Surrogate-model predictions

When Mo (100) deposited on hexagonal NbN (10-10) is calculated with ML-predicted r²SCAN+rVV10, the work of separation is 3.65 J/m².